Rough figures, taken from calculations and perturbed at random.

Result for the Si0.5Ge0.5/Si(001) heterojunction with Be on an interfacial Ge or Si site (0.84×10¹⁴ per cm²) (remark: the alloy is an ordered stand-in), approximate DFT-r2SCAN level, interface segregation energy with respect to a bulk-like site in Si0.5Ge0.5: 0.11 eV.
Result for migration of the H interstitial in β-Si3N4 (P6_3/m, q=-1), approximate DFT-r2SCAN level, [0 0 1] migration barrier: about 1.0 eV.
The short answer is that the approximate HSE06 + spin-orbit coupling conduction-band edge of In0.1875Al0.625Ga0.1875P above that of In0.1875Al0.25Ga0.5625As for the In0.1875Al0.25Ga0.5625As/In0.1875Al0.625Ga0.1875P heterojunction, pseudomorphic on GaAs(001) is -0.21 eV.
Approximate DFT-r2SCAN trap level E_t − E_v (-/0) for a pair made of a Ga vacancy and Ca substituting for Ga in monoclinic Ga2O3 (remark: Ca_Ga–v_Ga(0) can rearrange into a lower defect; Ca_Ga–v_Ga can rearrange into a lower defect): 1.3 eV.
This section concerns a substitutional Sb impurity (Ge or Si site) at the Ge-on-Si(111) interface (1.95×10¹⁴ per cm²), whose E_seg (from bulk Si) in approximate DFT-HSE06 is 0.0 eV.
Approximate PBE0 predicts the trap level E_t − E_v (6-/4-) for a pair made of N substituting for O and C substituting for Al in alpha-Al2O3 (R-3c) (remark: C_Al–N_O(-4) has rearranged away from the named sites; C_Al–N_O(-4) may not be converged; C_Al–N_O(-6) can rearrange into a lower defect; C_Al–N_O(-6) has rearranged away from the named sites; some electrons of C_Al–N_O(-6) may be the host's own; C_Al–N_O(-6) may not be converged; the host may rearrange around C_Al–N_O(-6); the host may rearrange around C_Al–N_O(-4)) to be about 8.01 eV.
The approximate r2SCAN+rVV10 prediction for the work per unit area to separate the interface into two free surfaces of InSe (0001) [P6_3/mmc] on a Pr2O2Se (0001) substrate is about 0.74 J m-2.
For a system consisting of a pair made of Si substituting for Zr and Nb substituting for Zr in monoclinic ZrO2 (P2_1/c), the approximate DFT-r2SCAN trap level E_t − E_v (-/0) is about 3.65 eV.
For the E_bind (positive = bound) for (Cu_Zn–V_Zn) (q = +1) from Cu_Zn (q = 0) + V_Zn (q = +1) of a pair made of a Zn vacancy and Cu substituting for Zn in ZnO, approximate DFT-HSE06 yields 0.29 eV.
Using approximate DFT-r2SCAN, we find that the E_bind (positive = bound) for (Pt_Si–Si_i) (q = +1) from Pt_Si (q = 0) + Si_i (q = +1) for a pair made of the Si self-interstitial and Pt at a substitutional site in Si (remark: Pt_Si–Si_i(+1) has rearranged away from the named sites) is about 3.15 eV.
Approximate DFT-r2SCAN puts the peak energy of the highest guest-atom jump for V_O-mediated F_O diffusion in rutile GeO2 (P4_2/mnm, q=+1) at 4.0 eV.
The E_bind (positive = bound) for (Ba_Hf–V_O) (q = -1) from Ba_Hf (q = -2) + V_O (q = +1) for Ba on Hf's site next to a vacancy of O in monoclinic HfO2 (P21/c), according to approximate PBE0, is about 1.92 eV.
For Al (110) on an Ag2O (110) substrate (remark: this method failed a lab check: a barrier's change between two metals on one substrate), the Schottky barrier Φ_p at the approximate r2SCAN+rVV10 with HSE06 band edges level of theory is 0.99 eV.
